Properties predicted by machine learning for possibly hypothetical materials (not first-principles results):

Calculations on monoclinic Hf$_{6}$Zr$_{6}$Ti$_{9}$B$_{14}$N$_{5}$ in Cm, monoclinic with ML-r2SCAN yield a predicted energy gap of 0.0 eV.
With ML-r2SCAN+rVV10, we obtain for monoclinic C$_{14}$H$_{20}$F$_{2}$N$_{2}$Na$_{2}$Te$_{7}$S$_{2}$ in C2, monoclinic a predicted energy gap of 1.3 eV.
With ML-r2SCAN, we obtain for monoclinic K$_{2}$Na$_{2}$YInF$_{10}$ in C2/c, monoclinic a predicted energy gap of 6.3 eV.
With ML-r2SCAN, we obtain for Ca2Sc6Al5InPd6 in Pmma a predicted energy gap of 0.0 eV.
With ML-r2SCAN, we obtain for cubic Ta$_{7}$Nb in Im$\bar{3}$m, cubic a predicted energy gap of 0.0 eV.
Calculations on CuZn2WO6 in P21/c with ML-r2SCAN yield a predicted energy gap of 1.2 eV.
With ML-r2SCAN, we obtain for triclinic Na$_{2}$Cu$_{2}$Si$_{4}$O$_{11}$ in P$\bar{1}$, triclinic a predicted energy gap of 1.9 eV.
With ML-r2SCAN+rVV10, we obtain for SrZnGeSe5 in R3 a predicted energy gap of 1.4 eV.